Machine-learning estimates for known or invented materials (not first-principles results).

ML-r2SCAN run on Sc4FeSi9Ni2 (Cmmm, orthorhombic) finished: estimated band gap = 0.0 eV
ML-r²SCAN+rVV10 run on Li2BeSiS4 (I-4, tetragonal) finished: estimated band gap = 3.6 eV
ML-r²SCAN+rVV10 run on La12NiRu2Se3S6 (P2/m, monoclinic) finished: estimated band gap = 0.0 eV
ML-r2SCAN run on Sc6TcZn3 (P21/m) finished: estimated band gap = 0.0 eV
ML-r2SCAN run on TaMnSi4 (P4/mmm, tetragonal) finished: estimated band gap = 0.0 eV
ML-r²SCAN+rVV10 run on CaSi2Te7O2 (R-3c, rhombohedral) finished: estimated band gap = 0.7 eV
ML-r²SCAN+U run on Sr2MnGaO5 (Fmmm, orthorhombic) finished: estimated band gap = 1.6 eV
ML-r2SCAN run on HgSi2O5 (P21/c) finished: estimated band gap = 3.0 eV
ML-r2SCAN run on Y3Ti3VInIr8 (I4mm) finished: estimated band gap = 0.0 eV
ML-r2SCAN run on NaSr3Y4Sc8Se16 (R3, rhombohedral) finished: estimated band gap = 0.0 eV
ML-r2SCAN run on Hf2Mn3Zn2Pd3 (P2/m, monoclinic) finished: estimated band gap = 0.0 eV
ML-r²SCAN+U run on Rb2TlPaF6 (C2/m, monoclinic) finished: estimated band gap = 0.6 eV
ML-r2SCAN run on MgZrPd2Zn2 (P-3m1, trigonal) finished: estimated band gap = 0.0 eV
ML-r2SCAN run on Li2Tm5Ti2In4Ir (P4/mmm, tetragonal) (remark: 4f levels left out) finished: estimated band gap = 0.0 eV
ML-r²SCANh run on Ba7TiTa16O48 (P-31m, trigonal) finished: estimated band gap = 2.3 eV
ML-r²SCAN+rVV10 run on Cs2KInAs2 (Ibam, orthorhombic) finished: estimated band gap = 1.1 eV